Every entry in this file is a machine-learned estimate of what the listed functional would return, not a calculated or measured result. Some random noise has been added.

If ML-HSE06 is used for the Cl-Sc pair (Cl_i–Sc_i) in Si, the resulting binding energy (positive if they attract) (between neutral defects) is 1.5 eV.
Based on ML-HSE06, the total complex binding energy (summed formation energies of the neutral constituents minus that of the neutral cluster) for the vacancy-dopant cluster NPV in Ge is estimated at 2.90 eV.
For a single Au interstitial attached to the Sb3V cluster in Ge, ML-HSE06 gives the neutral-interstitial binding energy as 3.2 eV.
This section concerns a defect pair of Be incorporated on the Ge sublattice and Mn incorporated on the Si sublattice in zincblende SiGe (ordered arrangement of the alloy atoms), whose binding energy (neutral defects, > 0 is attractive) in ML-HSE06 is 1.09 eV.
Modelling F on Ge's site next to Na on Ge's site in diamond-cubic Ge (Fd-3m) with ML-HSE06, one finds that the binding energy (positive if they attract) (between neutral defects) is 3.0 eV.
[ML-HSE06] The total association energy (energy released when the vacancy and all dopants come together, all species neutral) for the TeIn2V complex in diamond-cubic Ge (#227) is 4.2 eV.
Question: For the vacancy-centred ZnSn3V cluster in Si-I, what is the total binding energy (neutral cluster relative to all its separate neutral parts, positive if bound) in ML-HSE06? Answer: 4.6 eV.
In ML-HSE06, the binding energy of the complex for neutral defects (isolated defects minus complex) associated with Cu on Ge's site next to interstitial O in zinc-blende SiGe (F-43m, an ordered alloy) is 1.5 eV.
Modelling a substitutional iron atom complexed with tungsten at an interstitial site (Fe_Si–Wᵢ) in diamond cubic Si (Fd3̄m, No. 227) with ML-HSE06, one finds that the binding energy Eb (positive if bound) for neutral pair from neutral constituents is 2.48 eV.
At the ML-HSE06 level, the binding energy of the complex (neutral defects, positive means attraction) for Cd on the Ge site complexed with Ta on the Si site in zinc-blende Si₀.₅Ge₀.₅ (chemically ordered alloy) is 1.1 eV.
